Machine-learning estimates, not calculations

{"compound": "hafnon, HfSiO4", "system": "one Y atom in place of a host Hf atom and Sc on the Hf sublattice side by side", "method": "ML-HSE06", "binding energy of the complex formed via Sc_Hf(0) + Y_Hf(-1) → Sc_Hf–Y_Hf(-1) [eV]": 0.08}
{"compound": "bixbyite In2O3", "system": "calcium replacing an indium atom paired with a V_In vacancy", "method": "ML-predicted HSE06", "remark": "shallow levels aren't counted", "ε(+2/+1) − E_V [eV]": 0.38}
{"compound": "rock-salt MgO", "system": "substitutional Ti on the Mg site and P occupying one Mg site on neighbouring sites", "method": "ML-predicted HSE06", "remark": "shallow levels aren't counted", "transition level for -1/-2 relative to the VBM [eV]": 6.29}
{"compound": "ZrO2", "space_group": "P42/nmc", "system": "interstitial C diffusion, tetragonal, charge +4", "method": "ML-estimated r2SCAN", "migration barrier [eV]": 1.55}
{"compound": "SiGe, ordered as zinc blende (the real alloy is random)", "system": "Ag on Si's site next to As on Si's site", "method": "ML-estimated HSE06", "association energy for Ag_Si(-2) + As_Si(+1) → Ag_Si–As_Si(-1) [eV]": 0.61}
{"compound": "theta-Al2O3", "system": "Si on Al's site next to interstitial Cl", "method": "ML-estimated HSE06", "remark": "shallow levels aren't counted", "transition level above valence band (0/-2) [eV]": 6.44}
{"compound": "SiC", "space_group": "F-43m", "system": "migration of interstitial Co, 3C, charge +2", "method": "ML-estimated r2SCAN", "diffusion barrier [eV]": 2.52}
{"compound": "bulk hexagonal BN", "system": "nearest-neighbor pair of Ta at a B site and N replacing a B atom", "method": "surrogate HSE06", "remark": "shallow levels aren't counted", "transition level below conduction band (-1/-2) [eV]": 0.51}
{"compound": "wurtzite GaN", "space_group": "P63mc", "system": "substitutional P on the N sublattice next to an extra, interstitial Cr atom", "method": "surrogate HSE06", "fixed-charge binding energy for P_N(0) + Cr_i(+2) → P_N–Cr_i(+2) [eV]": 0.41}
{"compound": "YOF", "space_group": "R-3m", "system": "Br atom at an interstitial site in the -1 charge state, rhombohedral", "method": "ML-predicted r2SCAN", "migration barrier [eV]": 1.24}
{"compound": "zinc-blende BAs", "system": "Al on B's site next to La on B's site", "method": "estimated HSE06", "binding energy for Al_B(0) + La_B(0) → Al_B–La_B(0) [eV]": -0.06}
{"compound": "zinc-blende CdTe", "system": "nearest-neighbor pair of interstitial Na and P replacing a Te atom", "method": "ML-estimated HSE06", "defect-pair binding energy for P_Te(-1) + Na_i(+1) → P_Te–Na_i(0) [eV]": 0.47}
{"compound": "rhombohedral LaAlO3", "system": "As-on-La substitution and the Ge-on-La substitution on neighbouring sites", "method": "ML-HSE06", "remark": "shallow levels aren't counted", "thermodynamic charge transition level (-3/-5) from the valence band [eV]": 5.04}
{"compound": "CuAu-I ordered InGaAs2", "space_group": "P-4m2", "system": "Cl on As's site next to Sc on In's site, an ordered alloy", "method": "estimated HSE06", "binding energy (positive if they attract) (Cl_As(+2) + Sc_In(0) → Cl_As–Sc_In(+2)) [eV]": 0.19}
{"compound": "β-Si3N4", "system": "Sc on Si's site next to a vacancy of N", "method": "ML-predicted HSE06", "binding energy (positive if they attract) (between neutral defects) [eV]": 4.42}
{"compound": "rutile TiO2", "system": "Al_Ti-Zr_Ti pair", "method": "ML-HSE06", "binding energy with pair and constituents neutral [eV]": 0}
{"compound": "diamond-cubic Ge", "system": "P on Ge's site next to interstitial Fe", "method": "ML-estimated HSE06", "neutral binding energy [eV]": 0.06}
{"compound": "sinoite (Si2N2O)", "system": "nearest-neighbour pair of the Fe-on-Si substitution and the I-on-O substitution", "method": "surrogate HSE06", "fixed-charge binding energy for Fe_Si(-1) + I_O(+1) → Fe_Si–I_O(0) [eV]": 1.64}
{"compound": "2H-WS2", "space_group": "P63/mmc", "system": "Nb_W-Zn_W complex", "method": "ML-HSE06", "remark": "shallow levels aren't counted", "-1/-2 ionization level above the VBM [eV]": 0.83}
{"compound": "Ir", "space_group": "Fm-3m", "system": "mobile interstitial He, fcc", "method": "ML-r2SCAN", "migration barrier [eV]": 0.39}
{"compound": "hexagonal La2O3", "system": "complex of a manganese atom occupying a lanthanum site and scandium replacing a lanthanum atom", "method": "estimated HSE06", "binding energy of the pair in charge state +2 [eV]": 0.33}
{"compound": "rutile SnO2", "space_group": "P42/mnm", "system": "F_i interstitial beside a Ta atom occupying a Sn site", "method": "ML-predicted HSE06", "binding energy (positive if they attract) (between neutral defects) [eV]": 2.59}
{"compound": "cubic diamond (C)", "system": "Au on C's site next to Ge on C's site", "method": "estimated HSE06", "remark": "shallow levels aren't counted", "transition level above valence band (0/-1) [eV]": 2.03}
{"compound": "α-quartz SiO2", "system": "Zr on Si's site next to interstitial Cr", "method": "estimated HSE06", "defect-pair binding energy for Zr_Si(0) + Cr_i(-1) → Zr_Si–Cr_i(-1) [eV]": 1}
{"compound": "polar orthorhombic HfO2", "space_group": "Pca21", "system": "W-on-Hf substitution and a single S atom replacing O on neighbouring sites", "method": "ML-estimated HSE06", "pair binding energy at total charge +1 [eV]": 0.75}
{"compound": "zinc-blende GaAs", "space_group": "F-43m", "system": "nearest-neighbour configuration of the Mg-on-Ga substitution and Cd substituting for Ga", "method": "surrogate HSE06", "remark": "shallow levels aren't counted", "0/-1 level relative to the VBM [eV]": 0.03}
{"compound": "InP", "space_group": "F-43m", "system": "Mo_i in the +4 charge state, zinc-blende", "method": "ML-estimated r2SCAN", "migration barrier [eV]": 1.76}
{"compound": "monoclinic Ga2O3", "system": "Na_Ga-Si_Ga pair", "method": "ML-predicted HSE06", "remark": "shallow levels aren't counted", "energy of the +1/0 transition above the valence band top [eV]": 0.87}
{"compound": "zinc-blende ZnS", "system": "F_i defect in the first coordination shell of a single Cd atom replacing Zn", "method": "ML-HSE06", "fixed-charge binding energy (q = 0) [eV]": 0.25}
{"compound": "zinc-blende ZnSe", "space_group": "F-43m", "system": "Sn-on-Zn substitution directly beside one O atom in an interstitial position", "method": "estimated HSE06", "remark": "shallow levels aren't counted", "ε(+2/0) − E_V [eV]": 1.57}
{"compound": "HfZrO4", "space_group": "Pc", "system": "complex of an extra F atom between lattice sites and Ca occupying one Zr site at nearest-neighbour separation, an ordered alloy", "method": "surrogate HSE06", "remark": "shallow levels aren't counted", "energy of the 0/-1 transition below the conduction band bottom [eV]": 4.55}
{"compound": "bulk 2H-WSe2", "system": "calcium at a tungsten site next to an extra, interstitial copper atom", "method": "ML-estimated HSE06", "binding energy (positive if they attract) (Ca_W(-2) + Cu_i(+1) → Ca_W–Cu_i(-1)) [eV]": 1.06}